RhFe$_{7}$Br$_{3}$F$_{21}$ (P6$_{3}$/mmc, hexagonal) by ML-r2SCAN+U (remark: without LO-TO splitting) → top zone-centre optical mode 637 cm^-1
ThRaSb$_{2}$ (R$\bar{3}$m, rhombohedral) by ML-r2SCAN+rVV10 (remark: without LO-TO splitting) → top zone-centre optical mode 135 cm^-1
ZrSc$_{2}$O$_{5}$ (Cmcm, orthorhombic) by ML-r2SCAN meta-GGA (remark: without LO-TO splitting) → top zone-centre optical mode 739 cm^-1
Au$_{3}$Cu$_{2}$In$_{4}$CrTl$_{2}$S$_{12}$ (P4/mmm, tetragonal) by ML-r2SCAN+rVV10 (remark: without LO-TO splitting) → top zone-centre optical mode 379 cm^-1
V$_{3}$Li$_{4}$Ge$_{3}$O$_{12}$I (P$\bar{4}$3n, cubic) by ML-r2SCAN meta-GGA (remark: without LO-TO splitting) → top zone-centre optical mode 894 cm^-1
Ca2Cd2TeO3 (C2) by ML-HSEsol (remark: without LO-TO splitting) → top zone-centre optical mode 517 cm^-1
Mn$_{2}$Ca$_{4}$O$_{7}$ (Cmce, orthorhombic) by ML-r2SCAN+U (remark: without LO-TO splitting) → top zone-centre optical mode 740 cm^-1
Hf2Ni2AlSb (I-42d) by ML-r2SCAN meta-GGA (remark: without LO-TO splitting) → top zone-centre optical mode 327 cm^-1
In$_{2}$ZnO$_{4}$ (Fd$\bar{3}$m, cubic) by ML-r2SCAN meta-GGA (remark: without LO-TO splitting) → top zone-centre optical mode 602 cm^-1
CuMgGeVO$_{6}$ (P$\bar{1}$, triclinic) by ML-r2SCAN+U (remark: without LO-TO splitting) → top zone-centre optical mode 847 cm^-1
Gd$_{2}$BaO$_{4}$ (Pnma, orthorhombic) by ML-r2SCAN+U (remark: without LO-TO splitting) → top zone-centre optical mode 562 cm^-1
Rb$_{2}$MgMo$_{2}$O$_{8}$·2H$_{2}$O (P$\bar{1}$, triclinic) by ML-r2SCAN meta-GGA (remark: without LO-TO splitting) → top zone-centre optical mode 3542 cm^-1
YF$_{3}$ (R$\bar{3}$c, rhombohedral) by ML-r2SCAN meta-GGA (remark: without LO-TO splitting) → top zone-centre optical mode 550 cm^-1
MgSi$_{3}$ (Cmcm, orthorhombic) by ML-r2SCAN meta-GGA (remark: without LO-TO splitting) → top zone-centre optical mode 434 cm^-1
Gd3VSi2O3 (R-3) by ML-r2SCAN meta-GGA (remark: without LO-TO splitting) → top zone-centre optical mode 517 cm^-1
BaScZrAsSe6 (Pc) by ML-HSEsol (remark: without LO-TO splitting) → top zone-centre optical mode 294 cm^-1